AgCuZrS$_3$ (Cmcm)
functional: ML-DFT (r2SCAN)
remark: without LO-TO splitting
highest-frequency Γ mode without LO–TO splitting: 331 cm-1

Ac4Ga3Fe9O24 (Pna21)
functional: ML-DFT (r2SCAN)
remark: without LO-TO splitting
highest-frequency Γ mode without LO–TO splitting: 756 cm-1

YAsSe$_3$ (P2$_1$/m)
functional: ML-r2SCAN+rVV10
remark: without LO-TO splitting
highest-frequency Γ mode without LO–TO splitting: 250 cm-1

NaIn2AgSe4O12 (P-4)
functional: ML-hybrid DFT (HSE06)
remark: without LO-TO splitting
highest-frequency Γ mode without LO–TO splitting: 858 cm-1

Cs$_3$(CO$_3$)F (P4$_2$/nbc)
functional: ML-DFT (r2SCAN)
remark: without LO-TO splitting
highest-frequency Γ mode without LO–TO splitting: 1489 cm-1

Sr$_2$Zn$_2$O$_5$ (Pbam)
functional: ML-DFT (r2SCAN)
remark: without LO-TO splitting
highest-frequency Γ mode without LO–TO splitting: 695 cm-1

Cr$_4$Ti$_5$SnO$_{18}$ (P1)
functional: ML-DFT (r2SCAN)
remark: without LO-TO splitting
highest-frequency Γ mode without LO–TO splitting: 770 cm-1

SrCa$_3$CrCu$_4$O$_9$ (P$\bar{1}$)
functional: ML-r2SCANh
remark: without LO-TO splitting
highest-frequency Γ mode without LO–TO splitting: 764 cm-1

MoSb$_2$O$_8$ (P4/m)
functional: ML-DFT (r2SCAN)
remark: without LO-TO splitting
highest-frequency Γ mode without LO–TO splitting: 932 cm-1

Al$_3$MgO (Pm$\bar{3}$m)
functional: ML-DFT (r2SCAN)
remark: without LO-TO splitting
highest-frequency Γ mode without LO–TO splitting: 477 cm-1

Mn$_{21}$Mo$_4$As$_3$Au$_7$ (Pm$\bar{3}$m)
functional: ML-DFT (r2SCAN)
remark: without LO-TO splitting
highest-frequency Γ mode without LO–TO splitting: 272 cm-1

Cu2SnO4 (Imma)
functional: ML-r2SCAN+U
remark: without LO-TO splitting
highest-frequency Γ mode without LO–TO splitting: 655 cm-1